Estimated by a model fitted to DFT

estimated HSE06 run on monoclinic HfO2, K on Hf's site next to Sn on Hf's site (remark: shallow levels aren't counted) finished: -3/-5 thermodynamic level (from VBM) = 5.16 eV
ML-HSE06 run on α-Al2O3, Ge-on-Al substitution directly beside the Be_Al substitutional defect (remark: shallow levels aren't counted) finished: thermodynamic charge transition level (-2/-4) from the valence band = 8.09 eV
ML-estimated HSE06 run on Hf0.5Zr0.5O2 in hafnia's polar orthorhombic form, with Hf and Zr in alternate (001) planes, manganese replacing a zirconium atom next to selenium at an oxygen site (remark: shallow levels aren't counted) finished: thermodynamic -1/-2 level above the valence band = 3.05 eV